Estimates, from a fitted model

Columns: ML-estimated formation enthalpy [eV/atom]; ML-estimated bulk modulus [GPa]
RhAl6: -0.41 109
ZnN6 (Fddd): 0.51 19.8
Mn5Co4O14: -1.72 175
BaNi0.9Nb0.1O3: -2.03 94
GdP3: -0.90 72
CaSb: -1.03 42.0
BaAlSiO4F: -3.56 100
Ag2BeF4 (P21/c): -2.14 47.4
Cs2NaSmF6 (Fm-3m): -3.59 35.4
Te3Co2Se8: -0.18 33.3
ZnBi3Cl11: -1.07 21.7
MnP2O4: -2.13 52
PbFe(SiO3)2: -2.43 94
MgBi: -0.27 35.3
ReBr4: -0.47 13.4
NiI: -0.23 29.2
SrLa2O4: -3.52 91
TlCa2O2: -2.37 66
MnCl (F-43m): -1.02 26.9
ZnCl3: -1.13 13.9
Au2O2 (Cmce): -0.02 81
Br4C6KO2: -0.34 10.8
MnAl4Pd: -0.44 116
Lu4As2O11: -3.06 131